| compound | symmetry | system | theory | remark | result |
|---|---|---|---|---|---|
| film of Pt$_2$Si(100) (I4/mmm) on Li$_3$As(0001) (P6$_3$/mmc) | - | - | ML-r2SCAN+rVV10 with HSE06 band edges | this method failed a lab check | n-SBH 0.28 eV |
| Ag$_2$HgS$_2$ | P2$_1$/c | temperature: 300 K | ML-r2SCAN | - | isotope-pure lattice thermal conductivity (LTC) 0.46 W/mK |
| RbCa$_2$Cl$_5$ | C2/m | - | ML-r2SCAN and r2SCAN+rVV10 | - | ε$_∞$ 2.53 |
| Hg0.125Zn0.875S0.1875Se0.8125/Hg0.3125Zn0.6875Se on In0.232Ga0.768As(001) | - | - | ML-HSE06 with spin–orbit coupling | this method failed a lab check | CBM of Hg$_{0.3125}$Zn$_{0.6875}$Se relative to Hg$_{0.125}$Zn$_{0.875}$S$_{0.1875}$Se$_{0.8125}$ -0.47 eV |